ML-DFT (r2SCAN) gives Sn<sub>2</sub>In<sub>3</sub>RhSr<sub>3</sub> (space group No. 189) an intraband plasma frequency of 3.35 eV. ML-DFT (r2SCAN) predicts that the Tc<sub>4</sub>FeSi<sub>3</sub> (221) surface (space group No. 65) has a WF of 4.77 eV. ML-DD-RSH-CAM predicts that Li on P's site in BPON2 (space group P21) (remark: further charges may be stable) has an E(0/+) - E<sub>VBM</sub> of 2.10 eV. ML-DFT (r2SCAN) gives the GaAu<sub>2</sub>AgO (001) surface (space group No. 5) a WF of 5.24 eV. ML-HSE06 + SOC gives the In<sub>0.875</sub>Al<sub>0.125</sub>P<sub>0.9375</sub>Sb<sub>0.0625</sub>/In<sub>0.5625</sub>Al<sub>0.25</sub>Ga<sub>0.1875</sub>As interface on a (001) InP substrate (remark: this method failed a lab check) a conduction band offset E<sub>c</sub>(In<sub>0.5625</sub>Al<sub>0.25</sub>Ga<sub>0.1875</sub>As) − E<sub>c</sub>(In<sub>0.875</sub>Al<sub>0.125</sub>P<sub>0.9375</sub>Sb<sub>0.0625</sub>) of -0.18 eV. ML-r2SCAN+rVV10 with HSE06 band edges gives carbon on the arsenic site (C<sub>As</sub>) in Ga<sub>2</sub>BaAs<sub>2</sub> (space group No. 14) (remark: further charges may be stable) an acceptor ionization energy (-/0) of 0.14 eV. ML-DFT (r2SCAN) predicts that crystalline NbC on amorphous SiO2 (remark: a learned potential made the glass) has a W<sub>sep</sub> (unrelaxed) of 0.87 J/m2. ML-DFT (r2SCAN) predicts that Ta<sub>12</sub>Ca<sub>3</sub>Ba<sub>3</sub>Ge<sub>8</sub>O<sub>52</sub> (space group No. 189) (at 300 K) has an isotopically pure κ<sub>ph</sub> of 2.46 W/m·K. ML-DFT (r2SCAN) predicts that Cr<sub>2</sub>Ga<sub>2</sub>CaO<sub>7</sub> (space group No. 1) (remark: without LO-TO splitting) has a top zone-centre optical mode of 747 cm^-1. ML-r2SCAN+rVV10 predicts that a two-layer SnSe slab (remark: this method failed a lab check) has a work of adhesion of 0.494 J/m2. ML-r2SCAN+rVV10 predicts that the Hf<sub>2</sub>TlS<sub>4</sub> (001) surface (space group No. 62) has a WF of 3.82 eV. ML-DFT (r2SCAN) gives the (101) surface of ZrNb5C5 (space group C2/m) a surface energy γ of 1.95 J/m2. ML-r2SCAN with hybrid band edges gives the In<sub>2</sub>AsP/a-ZnO<sub>0.73</sub>N<sub>0.18</sub> interface (remark: a learned potential made the glass; this method failed a lab check) a conduction band discontinuity (Zn<sub>1</sub>O<sub>0.73</sub>N<sub>0.18</sub> relative to In<sub>2</sub>AsP) of 0.43 eV. ML-DFT (r2SCAN) gives TmKSe<sub>2</sub> (space group No. 166) a compression modulus of 41.2 GPa. ML-DFT (r2SCAN) gives OsO2 on diamond(110) an interfacial energy of 3.08 J/m2. ML-r2SCAN with HSE06 band edges gives a NiSi/SiGe (110) stack (remark: this method failed a lab check) an electron barrier height of 0.70 eV.